Machine-learning estimates, not calculations

monoclinic ZrO2, complex of an In_Zr substitution and substitutional Ti on the Zr sublattice by ML-predicted HSE06 => binding energy of the -2 complex -0.13 eV
bromellite (BeO), Na-on-Be substitution adjacent to K at an interstitial site by ML-predicted HSE06 => complex binding energy for total charge 0 0.99 eV
HfZrO4 (space group Pc), K-on-Hf substitution adjacent to interstitial Co, an ordered alloy by surrogate HSE06 => association energy for K_Hf(-3) + Co_i(0) → K_Hf–Co_i(-3) 0.48 eV
silicon, Co_i-Co_i complex by surrogate HSE06 => binding energy (positive if they attract) (Co_i(0) + Co_i(0) → Co_i–Co_i(0)) 0.52 eV
bulk 2H-WSe2, Hf_W-Na_i pair by surrogate HSE06 => Fermi-level-dependent binding energy at the valence band's top 0.29 eV
CuAu-type InGaAs2, Lu on Ga's site next to Ta on Ga's site, an ordered alloy by ML-estimated HSE06 => binding energy for Lu_Ga(0) + Ta_Ga(0) → Lu_Ga–Ta_Ga(0) 0.08 eV
zinc-blende AlAs, complex of Nb substituting for Al and the Al vacancy by ML-HSE06 => complex binding energy, Nb_Al(+1) + v_Al(-2) → Nb_Al–v_Al(-1) 1.54 eV
HfO2 (space group Pca21), W substituting for Hf paired with an extra, interstitial Fe atom by ML-estimated HSE06 => binding energy (positive if they attract) (W_Hf(-3) + Fe_i(0) → W_Hf–Fe_i(-3)) 1.04 eV
zinc-blende InP, La on In's site next to Si on In's site by surrogate HSE06 => pair binding energy for a Fermi level at the valence band's top 0.15 eV
bulk 2H-MoS2, Mg on Mo's site next to interstitial Cl by estimated HSE06 => neutral binding energy 2.14 eV
rutile SnO2, complex of interstitial C and one Be atom in place of a host Sn atom at nearest-neighbour separation by ML-HSE06 => binding energy of the neutral pair 6.47 eV
hexagonal La2O3 (space group P-3m1), one Li atom in an interstitial position immediately neighbouring Ca occupying one La site by ML-estimated HSE06 => binding energy (attraction positive) for Ca_La(-1) + Li_i(0) → Ca_La–Li_i(-1) 0.23 eV
zinc-blende GaSb, complex of a vacant Ga site and a single Cd atom replacing Ga at nearest-neighbour separation by ML-predicted HSE06 => binding energy (positive if they attract) (Cd_Ga(-1) + v_Ga(-1) + 2 h⁺ → Cd_Ga–v_Ga(0)) 0.37 eV
α-Al2O3, B_Al-Mo_Al complex by estimated HSE06 => pair binding energy (B_Al(0) + Mo_Al(+3) → B_Al–Mo_Al(+3)) 0.78 eV
CaF2 (space group Fm-3m), Ge on Ca's site next to interstitial F by ML-HSE06 => charge-neutral pair binding energy 3.41 eV
germanium, first-neighbour pair formed by the As-on-Ge substitution and one Cd atom in place of a host Ge atom by estimated HSE06 => charge-neutral pair binding energy 1.7 eV